A fitted model's guesses for materials that may not exist (not first-principles results)

| formula | space group | system | method | result |
|---|---|---|---|---|
| SrBeTe2 | Pc, No. 7 | (010) surface plane | ML-RPBE | DFT (RPBE) adsorption energy for H* 1.17 eV |
| Li5GeAs3 | C2/c | (100) surface | an ML model of the study of adsorption in HSE06+D4 (starting from r²SCAN's structures) | energy of adsorption of sulfur from D4-corrected HSE06 -0.69 eV |
| Nb3Te4 | I4/mmm, No. 139 | (110) surface plane | an ML model of the study of adsorption in HSE06+D4 (starting from r²SCAN+rVV10's structures) | energy of adsorption of oxygen from D4-corrected HSE06 -0.97 eV |
| Cd2Ga2Te5 | C2, No. 5 | (40-3) surface plane | ML-r²SCAN | DFT-r2SCAN adsorption energy of atomic hydrogen 0.76 eV |
| Ti25Ge3C6N18 | P63/mmc | (10-10) surface | ML-r²SCAN | DFT-r2SCAN adsorption energy of atomic hydrogen -0.43 eV |
| Mg4NiO5 | Ama2, No. 40 | (010) surface plane | an ML model of the study of adsorption in HSE06+D4 (starting from r²SCAN's structures) | energy of adsorption of H2O from the D4-corrected HSE06 hybrid functional -0.83 eV |
| LuY2Ge4 | I4/mmm, No. 139 | (101) surface plane | ML-r²SCAN | DFT-r2SCAN adsorption energy of atomic chlorine -2.18 eV |
| Zn2SnGeP4 | I-4, No. 82 | (100) surface plane | ML-RPBE | DFT (RPBE) adsorption energy for N* 0.18 eV |